Surrogate-model predictions

According to surrogate r²SCAN+rVV10, P41212 TeO2(110) on R-3m BaGeF6(10-10) has a work of separation of 0.4 J/m².